Estimated by a model fitted to DFT

## SiGe, ordered as zinc blende (the real alloy is random), Se_i in charge state +2
estimated r2SCAN results
activation energy for migration: 1.5 eV